Q: What does ML-r2SCAN+rVV10 give for tetragonal K3Ca2USe6 (P42/m, #84)?
A: The energy separation to the next valence band of the same spin is 0.056 eV.

Task: estimate the ML-r2SCAN result for monoclinic LiUClF4 (C2/m, #12).
Answer: energy separation to the next valence band of the same spin 0.021 eV